Estimated by a model fitted to DFT

compound  space group  system  theory  hopping barrier for long-range diffusion [eV]
ZrO2  P21/c  migration of interstitial Ge, monoclinic, charge +2  ML-r2SCAN  2.9